the junction between InAlAs (In fraction 0.4375) and In$_{0.125}$Al$_{0.8125}$Ga$_{0.0625}$P on GaAs(001) was studied in ML-HSE06 with spin–orbit coupling (remark: this method failed a lab check), where its conduction-band offset (second layer minus the first layer) equals -0.36 eV.
Within ML-r²SCAN+U, CeTiO$_{4}$ (I4$_{1}$/amd, No. 141) is found to have an effective hole mass of 2.23 m_e.
Within ML-DFT (r2SCAN), Mg5Rh4Pt (P4/mmm) is found to have a predicted energy gap of 0.00 eV.
The (11$\bar{1}$) surface plane of TaPO$_{2}$F$_{6}$ (P2, No. 3) was studied in ML-r²SCAN+rVV10, where its ionization potential (IP) equals 9.72 eV.
Te-Si-Se glass (21 at.% Si and 16 at.% Se, balance Te) was studied in ML-r²SCAN+D3 (remark: a learned potential made the glass), where its E$_{form}$ equals -0.04 eV per atom.
Sr$_{2}$GeAs$_{2}$ (P2$_{1}$/c, No. 14) was studied in ML-r²SCAN+rVV10, where its effective hole mass equals 0.75 m_e.
Within ML-r²SCAN+rVV10, P4/mmm TaRu(101) grown on Fd$\bar{3}$m NdPt$_{2}$(111), fit 4 (remark: this method failed a lab check) is found to have a W$_{sep}$ of 3.74 J/m^2.
Within ML-DFT (r2SCAN), the (100) surface plane of U$_{4}$BS$_{3}$ (I4/mmm, No. 139) is found to have a surface energy of 1.01 J/m^2.
Within ML-DFT (r2SCAN), monoclinic Ca3TmCu7Se2S6 (P21, monoclinic) is found to have a CBM effective mass of 0.38 m_e.
Ni18CoO38 (P-3) was studied in ML-DFT (r2SCAN), where its K$_{0}$ equals 69 GPa.
PbHf0.25Ti0.75O3/Ba0.5Pb0.5Zr0.75Ge0.25O3 on SrTiO3(001) was studied in an ML model of a dielectric-dependent hybrid with spin–orbit coupling (remark: this method failed a lab check), where its conduction-band offset (second layer minus the first layer) equals 1.41 eV.
CoV$_{2}$F$_{9}$ (P$\bar{3}$m1, No. 164) was studied in ML-DFT (r2SCAN), where its ΔE$_{f}$ equals -2.96 eV per atom.
Within ML-DFT (r2SCAN), Cr$_{2}$Rh$_{2}$Pb$_{2}$O$_{11}$ (Imm2, No. 44) is found to have a K$_{0}$ of 174 GPa.
Within an ML model of a dielectric-dependent hybrid with spin–orbit coupling, the junction between Ba$_{0.5}$Sr$_{0.5}$Hf$_{0.5}$Ti$_{0.5}$O$_{3}$ and KTaO$_{3}$ on SrGeO$_{3}$(001) (remark: this method failed a lab check) is found to have a valence-band offset (first layer minus the second layer) of 0.28 eV.
Na$_{7}$NbP$_{4}$ (P4/nmm, No. 129) was studied in ML-DFT (r2SCAN), where its predicted energy gap equals 1.53 eV.
Within ML-DFT (r2SCAN), ScCr$_{2}$Ga$_{4}$Ru$_{8}$Au (P$\bar{4}$2m, No. 111) is found to have a rigidity modulus of 99 GPa.